Estimates for ideal, clean interfaces

{"compound": "cubic NaBr(110)/orthorhombic Sr3P4(100) stack", "method": "surrogate r2SCAN+rVV10", "work of interfacial separation [J m⁻²]": 0.5}
{"compound": "α-Pa(110)/hexagonal Al5C3N(0001) stack", "method": "surrogate r2SCAN+rVV10", "remark": "this method failed a lab check: work of separation", "work of interfacial separation [J m⁻²]": 2.5}